Output of a DFT surrogate for possibly hypothetical materials:

CsAu2Bi2 (P2_1/m, monoclinic); ML-r2SCAN+rVV10; plasma frequency: 3.57 eV
Ca4In2Ga (R-3m, rhombohedral); ML-r²SCAN; plasma frequency: 2.77 eV
SrC3 (P2_1/c, monoclinic); ML-r²SCAN; plasma frequency: 3.18 eV
NaNi2AgPt2O12 (C2); ML-r2SCAN+U; plasma frequency: 0.71 eV